Q: What does ML-r²SCAN give for Lu3Pt on amorphous Al2O3 with 4.5 O/nm² between them (remark: a learned potential made the glass)?
A: The unrelaxed work of separation is 3.64 J/m².

Task: estimate the ML-r²SCAN result for amorphous hafnium oxide with a TaCo overlayer (remark: a learned potential made the glass).
Answer: unrelaxed work of separation 3.18 J/m²

Q: What does ML-r²SCAN give for amorphous silica with a Cu3Pb overlayer (remark: a learned potential made the glass)?
A: The unrelaxed work of separation is 0.05 J/m².

Task: estimate the ML-r²SCAN result for amorphous silica with a crystalline Hf3Al overlayer (remark: a learned potential made the glass).
Answer: unrelaxed work of separation 3.03 J/m²

Task: estimate the ML-r²SCAN result for amorphous hafnium oxide with a GaPt overlayer, with 2 O/nm² at the interface (remark: a learned potential made the glass).
Answer: unrelaxed work of separation 2.31 J/m²

Q: What does ML-r²SCAN give for Cu3Sb on amorphous Al2O3 with 2 O/nm² between them (remark: a learned potential made the glass)?
A: The unrelaxed work of separation is 1.26 J/m².

Task: estimate the ML-r²SCAN result for amorphous alumina with a crystalline Ti3TaC4 overlayer (remark: a learned potential made the glass).
Answer: unrelaxed work of separation 1.11 J/m²

Q: What does ML-r²SCAN give for amorphous silica with a Zn3W overlayer (remark: a learned potential made the glass)?
A: The unrelaxed work of separation is 0.24 J/m².

Q: What does ML-r²SCAN give for amorphous hafnium oxide with a largely disordered La3Ru overlayer, with 2 O/nm² at the interface (remark: a learned potential made the glass)?
A: The unrelaxed work of separation is 3.67 J/m².

Task: estimate the ML-r²SCAN result for amorphous alumina with a crystalline Mo3HfC4 overlayer (remark: a learned potential made the glass).
Answer: unrelaxed work of separation 1.17 J/m²

Task: estimate the ML-r²SCAN result for crystalline Nb3ScN4 on amorphous Al2O3 with 2 O/nm² between them (remark: a learned potential made the glass).
Answer: unrelaxed work of separation 3.04 J/m²

Task: estimate the ML-r²SCAN result for crystalline TaWN2 on amorphous ZrO2 with 4.5 O/nm² between them (remark: a learned potential made the glass).
Answer: unrelaxed work of separation 4.54 J/m²

Task: estimate the ML-r²SCAN result for amorphous hafnium oxide with a TaAl overlayer (remark: a learned potential made the glass).
Answer: unrelaxed work of separation 2.23 J/m²

Task: estimate the ML-r²SCAN result for W3Ni on amorphous HfSiO4 (remark: a learned potential made the glass).
Answer: unrelaxed work of separation 1.59 J/m²

Task: estimate the ML-r²SCAN result for crystalline Ti3AlN4 on amorphous HfO2 with 2 O/nm² between them (remark: a learned potential made the glass).
Answer: unrelaxed work of separation 3.75 J/m²

Task: estimate the ML-r²SCAN result for amorphous alumina with a Hf3Ca overlayer (remark: a learned potential made the glass).
Answer: unrelaxed work of separation 2.81 J/m²